Rough figures, taken from calculations and perturbed at random.

Modelling a nearest-neighbor Au_Si–Se_Si pair in Si-I with approximate DFT (r2SCAN), one finds that the lowest total energy found for defects 4.52 Å apart minus that of the nearest pair in the -1 charge state is 1.21 eV.
For reference, the approximate DFT (r2SCAN) lowest total energy found for defects 4.92 Å apart minus that of the nearest pair in the -4 charge state for a nearest-neighbor C_O–Mg_Hf pair in monoclinic HfO2 (P2_1/c) is -0.93 eV.
The lowest total energy found for defects 4.54 Å apart minus that of the nearest pair in the 0 charge state that approximate DFT (r2SCAN) assigns to a nearest-neighbor In_Hf–Ta_Hf pair in monoclinic HfO2 is about 0.3 eV.
At the approximate DFT (r2SCAN) level, the lowest total energy found for defects 4.01 Å apart minus that of the nearest pair in the +1 charge state for As on Ge's site next to Si on Ge's site in diamond-cubic Ge (Fd-3m) is about -0.1 eV.
Going by approximate DFT (r2SCAN), the lowest total energy found for defects 4.94 Å apart minus that of the nearest pair in the 0 charge state for a nearest-neighbor Na_Sn–Y_Sn pair in α-SnO (P4/nmm) should be 0.15 eV.
Approximate DFT (r2SCAN) predicts the lowest total energy found for defects 3.85 Å apart minus that of the nearest pair in the -1 charge state for a nearest-neighbor Mg_Zn–N_O pair in InGaZnO4 (P2/m, an ordered alloy) to be about -0.19 eV.
For a nearest-neighbor B_Si–La_Hf pair in HfSiO4 (I4_1/amd), we find the approximate DFT (r2SCAN) lowest total energy found for defects 4.65 Å apart minus that of the nearest pair in the -2 charge state to be 0.3 eV.
The predicted lowest total energy found for defects 3.23 Å apart minus that of the nearest pair in the +2 charge state for a nearest-neighbor Mg_Ga–Va_N pair in alpha-GaN, using approximate DFT (r2SCAN), is about 0.07 eV.
Density functional theory with approximate DFT (r2SCAN) puts the lowest total energy found for defects 4.36 Å apart minus that of the nearest pair in the -3 charge state for a nearest-neighbor C_O–Lu_Hf pair in monoclinic HfO2 at about -0.4 eV.
The lowest total energy found for defects 3.93 Å apart minus that of the nearest pair in the +3 charge state that approximate DFT (r2SCAN) assigns to a nearest-neighbor As_Ge–Va_O pair in tetragonal GeO2 is about -0.27 eV.
[approximate DFT (r2SCAN)] The lowest total energy found for defects 4.61 Å apart minus that of the nearest pair in the +1 charge state for a nearest-neighbor Al_Ga–Sn_Ga pair in InGaZnO4 (P2/m, an ordered alloy) is 0.10 eV.
For a system consisting of a nearest-neighbor Al_Ga–O_N pair in wurtzite GaN, the approximate DFT (r2SCAN) lowest total energy found for defects 3.23 Å apart minus that of the nearest pair in the +1 charge state is -0.11 eV.
